A fitted model's guesses for materials that may not exist (not calculations).

At the ML-r²SCAN+rVV10 with HSE06 band edges level, the Ag(100)/AlGaAs2(100) [zincblende (110)] interface (remark: this method failed a lab check) shows an electron barrier of 1.05 eV.
At the ML-r²SCAN level, amorphous Si82Fe18 oxynitride with 29% N (remark: a learned potential made the glass) shows a static dielectric constant of 6.19.